Estimates, from a fitted model

Table. ML-estimated average atomic volume [Å³].
Sm2S2Se | 25
O7Pt2Sc2 | 10.9
LaGa2Pt | 21
Y2Pt7Ge16 | 17.9
InH2BrO2 | 13.8
B1.5Ga4.5P | 16.8
Zn3NiPdO6 | 10.6
Na10CuH4I4O4F2 | 19.3